trigonal YbScCd2Sb2As (P-3m1) | ML-r2SCAN+rVV10 | imaginary part of the dielectric constant due to interband transitions at 2 eV 11.0